# Estimates from a network trained on simulations for real and hypothetical materials (not calculations)

gallium nitride channel with an a-Al0.9Ga0.1O1.6 dielectric by ML-r2SCAN with hybrid band edges (remark: a learned potential made the glass; this method failed a lab check) => electron barrier 2.31 eV
amorphous B0.8Dy0.2O1.5 on monolayer MoS2 by ML-r2SCAN with hybrid band edges (remark: a learned potential made the glass; this method failed a lab check; 4f levels left out) => electron barrier 3.27 eV
gallium nitride channel with an a-Ga0.6Ta0.4O1.9 dielectric by ML-r2SCAN with hybrid band edges (remark: a learned potential made the glass; this method failed a lab check) => electron barrier 1.47 eV
amorphous Nb0.9Ge0.1O2.45 on GaN by ML-r2SCAN with hybrid band edges (remark: a learned potential made the glass; this method failed a lab check) => electron barrier 0.81 eV
amorphous Zr0.9Er0.1O1.67N0.19 on InP by ML-r2SCAN with hybrid band edges (remark: a learned potential made the glass; this method failed a lab check; 4f levels left out) => electron barrier 1.91 eV
gallium nitride channel with an a-B0.9Hf0.1O1.13N0.28 dielectric by ML-r2SCAN with hybrid band edges (remark: a learned potential made the glass; this method failed a lab check) => electron barrier 3.93 eV
4H-SiC channel with an a-Zr0.9P0.1O2.05 dielectric by ML-r2SCAN with hybrid band edges (remark: a learned potential made the glass; this method failed a lab check) => electron barrier 0.58 eV
amorphous Al0.9Ba0.1O1.45 on monolayer MoS2 by ML-r2SCAN with hybrid band edges (remark: a learned potential made the glass; this method failed a lab check) => electron barrier 2.70 eV